Surrogate-model predictions for real and hypothetical materials (not first-principles results)

With ML-r²SCAN, we obtain for a neutral O vacancy in Ca16HfZr15O48 (P-1) (O-rich) a ΔE_f of 6.91 eV.
With ML-r²SCAN, we obtain for a neutral O vacancy in NaNd(SO4)2 (P-1) (O-rich) a ΔE_f of 2.76 eV.
Calculations on a neutral N-site vacancy (VN) in monoclinic La2Mg3N4 (P21/m, #11) (in the nitrogen-rich limit) with ML-r²SCAN yield a ΔE_f of 3.06 eV.
With ML-r²SCAN, we obtain for a neutral O-site vacancy (VO) in monoclinic RaMnO3 (P21/c, #14) (in the oxygen-rich limit) a ΔE_f of 3.04 eV.
Calculations on a neutral Te vacancy in LiSrKTe2 (I-4m2) (Te-rich) with ML-r2SCAN+rVV10 yield a ΔE_f of 4.38 eV.
With ML-r²SCAN, we obtain for a neutral Y vacancy in Y2Sc3S6 (C2/m) (Y-rich) a ΔE_f of 2.01 eV.
Calculations on a neutral C-site vacancy (VC) in rhombohedral YTaC2 (R-3m, #166) (in the carbon-rich limit) with ML-r²SCAN yield a ΔE_f of 0.43 eV.
Calculations on a neutral As-site vacancy (VAs) in hexagonal scandium arsenide (ScAs) (P63mc, #186) (in the arsenic-rich limit) with ML-r²SCAN yield a ΔE_f of 3.90 eV.
Calculations on a neutral Rh-site vacancy (v_Rh) in tetragonal VRh8 (I4/mmm, #139) (in the rhodium-rich limit) with ML-r²SCAN yield a ΔE_f of 1.93 eV.
With ML-r2SCAN+rVV10, we obtain for a neutral Li-site vacancy (VLi) in monoclinic Li2HgGeTe2S2 (C2, #5) (in the lithium-rich limit) a ΔE_f of 2.82 eV.
With ML-r²SCAN, we obtain for a neutral Co-site vacancy (VCo) in rhombohedral Sc4Co2Ir (R-3m, #166) (in the cobalt-rich limit) a ΔE_f of 0.59 eV.
Calculations on a neutral monovacancy (VMn) in cubic manganese metal (Mn) (Im-3m, #229) (in the manganese-rich limit) with ML-r²SCAN yield a ΔE_f of 1.54 eV.